{"formula": "RuO2(101)/InAs(100) interface", "xc": "ML-r2SCAN+rVV10 with HSE06 band edges", "remark": "this method failed a lab check", "n-type barrier height [eV]": -0.05}
{"formula": "MgSnO", "sg": "Ccce", "xc": "ML-r2SCAN, quasi-harmonic to first order", "average linear CTE at 300 K (r2SCAN) [10⁻⁶/K]": 16.3}
{"formula": "BaCa2Bi2O7 (314) surface", "sg": "I4/mmm", "xc": "ML-r²SCAN", "work function Φ [eV]": 3.83}
{"formula": "Hf3ScGe5Os4Pt3", "sg": "P-1", "xc": "ML-r²SCAN", "modulus of rigidity (G) [GPa]": 86}
{"formula": "PrCuGe (0001) surface", "sg": "P63/mmc", "xc": "ML-RPBE", "ΔE_H (RPBE) [eV]": -0.76}
{"formula": "Ta5Sb4 deposited on 4H-SiC(0001)", "xc": "ML-r²SCAN", "interfacial energy [J m⁻²]": 1.88}
{"formula": "H dissolved in Co (hcp) at 500 K", "xc": "ML-r²SCAN", "Gibbs energy of GB segregation [eV]": -0.18}
{"formula": "CaGaInS4", "sg": "P4/nbm", "case": "temperature: 300 K", "xc": "ML-r2SCAN+rVV10", "isotope-pure lattice thermal conductivity (LTC) [W/(m K)]": 2.46}
{"formula": "ReBr2Cl2", "sg": "Fdd2", "xc": "ML-r2SCAN+rVV10", "m_e* [m_0]": 6.1}
{"formula": "TiPt8 on InP(110)", "xc": "ML-r²SCAN", "interfacial energy [J m⁻²]": 0.02}
{"formula": "Fr2HgI4", "sg": "I-42m", "xc": "ML-HSE", "estimated band gap E_g [eV]": 3.00}
{"formula": "interface between a-Ca0.7Si0.3O1.3 and 1L WSe2", "xc": "ML-r2SCAN with hybrid band edges", "remark": "a learned potential made the glass; this method failed a lab check", "CBO (Ca0.7Si0.3O1.3 − WSe2) [eV]": 2.83}
{"formula": "V3Ir deposited on GaAs(100)", "xc": "ML-r2SCAN with HSE06 band edges", "remark": "this method failed a lab check", "n-type barrier height [eV]": 0.69}
{"formula": "Zn–Ta–O glass (34.1 at.% Zn, 9.1 at.% Ta and 56.8 at.% O)", "xc": "ML-r2SCAN+rVV10", "remark": "a learned potential made the glass", "Young's modulus [GPa]": 91}
{"formula": "ZrP3O9", "sg": "P-1", "xc": "ML-r2SCAN+U", "m_h* [m_0]": 7.6}
{"formula": "BaGa2O4 (001) surface", "sg": "P21/c", "case": "from the bulk band edges", "xc": "ML-HSE", "valence band maximum below the vacuum level [eV]": 7.07}
{"formula": "Rb2Li14Sn3O14", "sg": "Immm", "case": "vacancy on the Li sublattice", "xc": "ML-HSE", "remark": "further charges may be stable", "(+/0) thermodynamic transition level above the valence band edge [eV]": 0.33}
{"formula": "AsS glass (atomic ratio As:S = 45:55)", "xc": "an ML model of a learned potential", "density [g/cm^3]": 3.08}
{"formula": "SiB4 glass", "xc": "ML-r²SCAN", "remark": "a learned potential made the glass", "density [g/cm^3]": 4.42}
{"formula": "ZrGeO4", "sg": "I41/amd", "case": "vacancy on the Zr sublattice, growth conditions giving the lowest defect formation energy", "xc": "ML-r2SCAN with HSE06 band edges", "remark": "further charges may be stable", "defect formation energy with E_F halfway between the VBM and CBM [eV]": 5.28}
{"formula": "Al–Ga–Sn–Zn–O glass (19.1 at.% Al, 16.3 at.% Ga, 2.8 at.% Sn, 1.6 at.% Zn and 60.2 at.% O)", "xc": "ML-r²SCAN", "remark": "a learned potential made the glass", "total dielectric constant (electronic + ionic)": 10.3}
{"formula": "La4RhZn", "sg": "F-43m", "xc": "ML-r²SCAN", "estimated band gap E_g [eV]": 0.00}
{"formula": "ordered Hg0.25Cd0.75S", "sg": "Cmc21", "xc": "ML-r2SCAN+rVV10", "isotopically pure average lattice thermal conductivity at 300 K (r2SCAN, BTE) [W/(m K)]": 1.60}
{"formula": "Ca5Sb2S2 (201) surface", "sg": "Cmce", "xc": "ML-r2SCAN+rVV10", "surface energy σ [J m⁻²]": 0.75}
{"formula": "TiAlN2(001) [rock salt (100)] grown on SrTiO3(100), coincidence cell 2", "xc": "ML-r2SCAN+rVV10", "remark": "this method failed a lab check", "ideal work of separation (W_sep) [J m⁻²]": 3.00}
{"formula": "Li2BeO2 (42-1) surface", "sg": "C2/m", "xc": "ML-r²SCAN", "surface energy σ [J m⁻²]": 0.62}
{"formula": "Ti4BN3", "sg": "P63/mmc", "xc": "ML-r²SCAN", "estimated band gap E_g [eV]": 0.00}
{"formula": "Ag2PbBiF8", "sg": "R3", "xc": "ML-HSE", "estimated band gap E_g [eV]": 0.14}
{"formula": "Na2LiPu6Br18", "sg": "P-31m", "xc": "ML-r2SCAN+D4", "formation energy per atom [eV/atom]": -1.91}
{"formula": "K3AuH4", "sg": "Pmmn", "xc": "ML-r²SCAN", "estimated band gap E_g [eV]": 2.43}
{"formula": "AsTeSe glass (atomic ratio As:Te:Se = 56:20:24)", "xc": "ML-r²SCAN", "remark": "a learned potential made the glass", "total dielectric constant (electronic + ionic)": 16.3}
{"formula": "Ac2La4Lu5Sn3Po6", "sg": "F-43m", "case": "neutral vacancy on the La sublattice, in the lanthanum-rich limit", "xc": "ML-r2SCAN+rVV10", "formation energy E_f [eV]": 1.68}